Machine-learning estimates, not calculations

- Fm-3m Ir(111) on top of R-3m RbLaS2(0001): ML-estimated r²SCAN+rVV10 (remark: this method failed a lab check: work of separation) interfacial work of separation 0.4 J m-2
- Pm-3m LaAlO3(110) on top of Pnma YCrO3(001): ML-estimated r²SCAN+rVV10 interfacial work of separation 3.7 J m-2
- P42/nmc HfO2(100) on I41/amd GdVO4(110): ML-estimated r²SCAN+rVV10 interfacial work of separation 1.6 J m-2
- Fd-3m YNi2(110) on top of Pnma LaInO3(100): ML-estimated r²SCAN+rVV10 (remark: this method failed a lab check: work of separation) interfacial work of separation 2.5 J m-2
- P4/mmm MnIr(101) on top of Pm-3m TaIr3(100): ML-estimated r²SCAN+rVV10 interfacial work of separation 5.3 J m-2
- P21/c La2SiO5(100) on top of F-43m BeSe(100): ML-estimated r²SCAN+rVV10 interfacial work of separation 1.7 J m-2
- Pnna GeAsSe(001) on I41/a ZrGeO4(001): ML-estimated r²SCAN+rVV10 interfacial work of separation 0.4 J m-2
- Im-3m Cs(100) on Pm-3m YPt3(100): ML-estimated r²SCAN+rVV10 interfacial work of separation 1.7 J m-2
- Fm-3m VH2(111) on top of P63/mmc Co(10-10): ML-estimated r²SCAN+rVV10 interfacial work of separation 3.6 J m-2
- I-4 Zr3Te(100) on Pm-3m PrMg(110): ML-estimated r²SCAN+rVV10 interfacial work of separation 2 J m-2
- Ce(111)/VSi-terminated V3Si(001) (A15 structure) stack: ML-estimated r²SCAN+rVV10 (remark: this method has passed no lab check, and failed one on pairs that react) interfacial work of separation 3.2 J m-2
- Pm-3m PdCu3(110) on top of P63/mcm Ti5Si3(10-10): ML-estimated r²SCAN+rVV10 interfacial work of separation 4.2 J m-2
- Ni(111)/SnO(001) (litharge structure) stack: ML-estimated r²SCAN+rVV10 (remark: this method failed a lab check: a work of adhesion's change between two substrates) interfacial work of separation 2 J m-2
- P63/mcm Zr5Si3(10-11) on top of P63/mmc GaS(0001): ML-estimated r²SCAN+rVV10 (remark: this method failed a lab check: work of separation) interfacial work of separation 1.3 J m-2
- P63/mmc Tm(0001) on top of Pnma Ir2Si(001): ML-estimated r²SCAN+rVV10 interfacial work of separation 4.7 J m-2
- F-43m NiMnSb(111) on top of P63mc CdS(0001)B: ML-estimated r²SCAN+rVV10 (remark: this method failed a lab check: work of separation) interfacial work of separation 1.8 J m-2